{"compound": "GaKRb2F6", "space_group": "Fm-3m", "system": "fluorine vacancy diffusion, ion charge: -1, path: the easiest", "method": "ML-r2SCAN on a learned potential's paths", "migration barrier [eV]": 0.15}
{"compound": "Nb4Sr2Ca", "space_group": "P-31m", "system": "niobium vacancy diffusion, path: the easiest", "method": "ML-r2SCAN on a learned potential's paths", "migration barrier [eV]": 1.00}
{"compound": "ScIn3O6", "space_group": "R-3", "system": "oxygen vacancy diffusion, ion charge: -2, path: the easiest", "method": "ML-HSE06 on a learned potential's paths", "migration barrier [eV]": 0.93}
{"compound": "GaCo4CuS8", "space_group": "F-43m", "system": "cobalt vacancy diffusion, ion charge: 1, path: the easiest", "method": "ML-HSE06 on a learned potential's paths", "migration barrier [eV]": 1.82}
{"compound": "Tl3Ga10AsP12", "space_group": "P1", "system": "Tl migration by the interstitial mechanism, charge: 3, path: the easiest", "method": "ML-HSE06 on a learned potential's paths", "migration barrier [eV]": 0.56}
{"compound": "zinc silicon phosphide (ZnSiP2)", "space_group": "I-42d", "system": "diffusion of interstitial zinc, ion charge: 2, path: the easiest", "method": "ML-HSE06 on a learned potential's paths", "migration barrier [eV]": 0.36}
{"compound": "Al3Pd2Sc2", "space_group": "C2/m", "system": "diffusion of interstitial aluminum, path: the easiest", "method": "ML-r2SCAN on a learned potential's paths", "migration barrier [eV]": 0.73}
{"compound": "cubic gadolinium oxide", "system": "oxygen vacancy diffusion, ion charge: -2, path: the easiest", "method": "ML-r2SCAN on a learned potential's paths", "migration barrier [eV]": 0.92}
{"compound": "Hf7RbN8", "space_group": "P-6m2", "system": "diffusion of interstitial nitrogen, path: the easiest", "method": "ML-r2SCAN on a learned potential's paths", "migration barrier [eV]": 1.59}
{"compound": "barium tungstate (BaWO4)", "space_group": "I41/a", "system": "barium vacancy diffusion, ion charge: 2, path: the easiest", "method": "ML-r2SCAN on a learned potential's paths", "migration barrier [eV]": 1.54}
{"compound": "V2Na7SbO11", "space_group": "P21/c", "system": "oxygen vacancy diffusion, ion charge: -2, path: the easiest", "method": "ML-r2SCAN on a learned potential's paths", "migration barrier [eV]": 0.72}
{"compound": "C3H5N13O2", "space_group": "C2/c", "system": "nitrogen vacancy diffusion, ion charge: 3, path: the easiest", "method": "ML-r2SCAN on a learned potential's paths", "migration barrier [eV]": 0.97}
{"compound": "barium metavanadate (BaV2O6)", "space_group": "C2221", "system": "oxygen vacancy diffusion, ion charge: -2, path: the easiest", "method": "ML-r2SCAN on a learned potential's paths", "migration barrier [eV]": 0.54}
{"compound": "La3Si2O8Br", "space_group": "C2/c", "system": "Br migration by the vacancy mechanism, charge: -1, path: the easiest", "method": "ML-r2SCAN on a learned potential's paths", "migration barrier [eV]": 1.14}
{"compound": "neon (Ne)", "space_group": "Fm-3m", "system": "neon vacancy diffusion, path: the easiest", "method": "ML-r2SCAN+rVV10 on a learned potential's paths", "migration barrier [eV]": 0.09}
{"compound": "MoGe2", "space_group": "Fddd", "system": "Ge migration by the interstitial mechanism, path: the easiest", "method": "ML-r2SCAN on a learned potential's paths", "migration barrier [eV]": 0.27}
{"compound": "AlSiO4", "space_group": "C2/m", "system": "oxygen vacancy diffusion, ion charge: -2, path: the easiest", "method": "ML-r2SCAN+U on a learned potential's paths", "migration barrier [eV]": 1.13}
{"compound": "Re2SiP2", "space_group": "P-4c2", "system": "rhenium vacancy diffusion, ion charge: 3, path: the easiest", "method": "ML-r2SCAN on a learned potential's paths", "migration barrier [eV]": 3.66}
{"compound": "Mg7Sr2", "space_group": "R-3m", "system": "diffusion of interstitial magnesium, path: the easiest", "method": "ML-r2SCAN on a learned potential's paths", "migration barrier [eV]": 0.20}
{"compound": "Ba2CoSi2O7", "space_group": "P-421m", "system": "Ba migration by the interstitial mechanism, charge: 2, path: the easiest", "method": "ML-r2SCAN+U on a learned potential's paths", "migration barrier [eV]": 0.98}
{"compound": "FeTe2O5Cl", "space_group": "P21/c", "system": "oxygen vacancy diffusion, ion charge: -2, path: the easiest", "method": "ML-r2SCAN+U on a learned potential's paths", "migration barrier [eV]": 0.71}
{"compound": "Li4Ge5O12", "space_group": "P-1", "system": "oxygen vacancy diffusion, ion charge: 2, path: the easiest", "method": "ML-r2SCAN on a learned potential's paths", "migration barrier [eV]": 0.78}
{"compound": "Zr2V2Rh", "space_group": "I4/mmm", "system": "V migration by the vacancy mechanism, path: the easiest", "method": "ML-r2SCAN on a learned potential's paths", "migration barrier [eV]": 0.78}
{"compound": "Mo2NpKFr2O10", "space_group": "P-1", "system": "molybdenum vacancy diffusion, ion charge: 2, path: the easiest", "method": "ML-HSE06 on a learned potential's paths", "migration barrier [eV]": 1.98}
{"compound": "Tb5O4(MoO3)2Cl3", "space_group": "C2/m", "system": "Cl migration by the interstitial mechanism, charge: -1, path: the easiest", "method": "ML-HSE06 on a learned potential's paths", "migration barrier [eV]": 0.86}
{"compound": "PtRbCs5Te2", "space_group": "Amm2", "system": "cesium vacancy diffusion, ion charge: -2, path: the easiest", "method": "ML-r2SCAN+rVV10 on a learned potential's paths", "migration barrier [eV]": 0.38}
{"compound": "NbK3O4", "space_group": "C2/c", "system": "diffusion of interstitial potassium, ion charge: 1, path: the easiest", "method": "ML-r2SCAN on a learned potential's paths", "migration barrier [eV]": 0.19}
{"compound": "IrCo5", "space_group": "C2/m", "system": "diffusion of interstitial iridium, path: the easiest", "method": "ML-r2SCAN on a learned potential's paths", "migration barrier [eV]": 0.64}
{"compound": "AlNaTe2", "space_group": "I-42d", "system": "diffusion of interstitial sodium, ion charge: 1, path: the easiest", "method": "ML-HSE06 on a learned potential's paths", "migration barrier [eV]": 0.08}
{"compound": "TaTiSi", "space_group": "I4/mmm", "system": "diffusion of interstitial silicon, path: the easiest", "method": "ML-r2SCAN on a learned potential's paths", "migration barrier [eV]": 1.16}
{"compound": "CoFe3Sb4", "space_group": "Pm-3m", "system": "cobalt vacancy diffusion, path: the easiest", "method": "ML-r2SCAN on a learned potential's paths", "migration barrier [eV]": 1.94}
{"compound": "strontium oxide (SrO)", "space_group": "Fm-3m", "system": "oxygen vacancy diffusion, ion charge: -2, path: the easiest", "method": "ML-r2SCAN on a learned potential's paths", "migration barrier [eV]": 1.65}